| Crystal | Method | Remark | Density [g/cm³] |
|---|---|---|---|
| amorphous Fe0.68Co0.14B0.13H0.05 | ML-r²SCAN | a learned potential made the glass | 7.51 |